# Predictions of a model fitted to DFT for known or invented materials (not calculations)

Crystal	Symmetry	Case	Theory	Remark	Result
W–Ge–Se glass (25 at.% W, 30 at.% Ge and 45 at.% Se)	-	-	ML-r2SCAN with HSE06's shift	a learned potential made the glass; this method failed a lab check	predicted Tauc bandgap E$_g$ 1.53 eV
RhTe$_2$/ML MoSSe (Se side down)	-	-	ML-r2SCAN+rVV10	-	work of separation without relaxation 0.32 J m-2
indium tungsten tin oxide glass (W/(In+W+Sn) = 0.09, Sn/(In+W+Sn) = 0.07)	-	-	ML-r2SCAN with HSE06's shift	a learned potential made the glass; this method failed a lab check	predicted Tauc bandgap E$_g$ 2.66 eV
barium zinc fluoride	Pnma	(0 0 1) surface plane, from the bulk band edges	ML-HSE	-	valence band maximum below the vacuum level 8.74 eV
RbYCdS$_3$	Cmcm	temp. 300 K	ML-r2SCAN+rVV10	-	κ$_L$ (isotopically pure) 1.70 W/mK
Ir with Sc in solid solution (850 K)	-	-	ML-r²SCAN	-	grain boundary segregation free energy -0.57 eV
cadmium phosphite	R$\bar{3}$	(0001) surface plane, from the bulk band edges	ML-r²SCAN	-	valence band maximum below the vacuum level 7.01 eV
Rb$_3$Hg$_2$Cl$_7$	I4/mmm	-	ML-HSE	-	predicted band gap E$_g$ 1.49 eV
stack with a mixed oxide of actinium (50%) and phosphorus (50%) between amorphous SiO$_2$ and amorphous HfO$_2$	-	-	ML-r²SCAN	a learned potential made the glass; this method failed a lab check; the HfO2 is largely crystalline	Vth change -0.501 V
La7Mg8SiAg4Sn3	P63/mcm	-	ML-r²SCAN	without LO-TO splitting	highest optical phonon frequency at Γ 272 1/cm
TiIr$_4$	I4/m	-	ML-GGA-PBEsol	-	intrinsic resistivity at 300 K 31.2 μΩ-cm
CH$_{10}$FeFN$_2$O$_6$P$_2$	Cmcm	O monovacancy (V$_{\mathrm{O}}$)	ML-r2SCAN+rVV10 with HSE06 band edges	further charges may be stable	(0/1+) thermodynamic transition level above the valence band edge 2.21 eV
ScAl$_2$Ge	I4/mmm	(1 0 1) surface plane	ML-r²SCAN	-	work function φ 4.25 eV
Fm-3m NaH(100) on Ima2 Ba2In2O5(100)	-	-	ML-r2SCAN+rVV10	this method failed a lab check	work per unit area to separate the interface into two free surfaces 1.21 J m-2
NaIr$_2$Sr(BO$_3$)$_3$	P2$_1$	-	ML-r²SCAN	-	enthalpy of formation -2.06 eV per atom
MgZn on amorphous Al2O3	-	-	ML-r²SCAN	a learned potential made the glass; this method failed a lab check	EWF 3.41 eV